Machine-learning estimates, not calculations

Within estimated HSE06, As on O's site next to As on Si's site in α-quartz SiO2 [P3221] is found to have an association energy for As$_\text{O}^{-}$ + As$_\text{Si}^{-}$ -> (As$_\text{O}$–As$_\text{Si}$)$^{2-}$ (positive = bound) of 0.32 eV.